All values below are estimates from a machine-learned model of what the named method would give, not calculations or measurements. Some random noise has been added.

This section concerns an interface between NiZn and Si(001) containing a single Ta interstitial (remark: an idealized interface), whose segregation energy in ML-DFT-r2SCAN is -2.3 eV.
Next is a film of In(101) on TiN(110) (rock salt type) with 1.2e15 O atoms per square centimetre at the interface (remark: not checked against measurements), where ML-DFT-r2SCAN puts the relaxed work of adhesion at 1.1 J m⁻².
For Sn on a host lattice site at the Si(001) face beneath a layer of a-Al2Mg2O5 (remark: an idealized interface; a learned potential made the glass), the segregation energy at the ML-DFT-r2SCAN level of theory is -0.3 eV.
With exchange and correlation described by ML-DFT-HSE06, the neutral-interstitial binding energy for the defect in Ge made by adding an extra C atom between lattice sites to a complex of one vacancy and one S on adjoining lattice sites is 3.6 eV.
Our ML-DFT-r2SCAN estimate of the dopant segregation energy (positive if the dopant prefers the semiconductor interior to every interface site) for the TaSi2 (CrSi2 type)/Ge(111) interface with the Al_i defect (remark: an idealized interface) is -2.3 eV.
Checked the ML-DFT-HSE06 defect-pair binding energy for the 1NN complex of Co substituting for W with the F_S substitutional defect in ML WS2 (remark: all defects neutral) and got 2.6 eV.
Q: What is the ML-DFT-HSE06 binding energy of the complex (neutral pair from neutral constituents, positive if bound) for Cd at the Si position adjacent to Ga at the Ge position in zinc-blende SiGe (F-43m, #216, an ordered alloy)? A: 0.2 eV.
Based on ML-DFT-r2SCAN, the interface segregation energy (lowest-energy interface site minus semiconductor bulk site) for an extra Mn atom between lattice sites where NbGe2 meets Si(110) (remark: an idealized interface) is estimated at -2.0 eV.
The ML-DFT-r2SCAN prediction for the segregation energy (negative when the best interface site is more stable than a site inside the semiconductor) of Sn at a site normally held by Si at the plane of contact between YCu2 and Si(111) (remark: an idealized interface) is -0.34 eV.
